compound	functional	density [g/cm³]
amorphous Ga9Ge7Se61S23	an ML model of a learned potential	3.70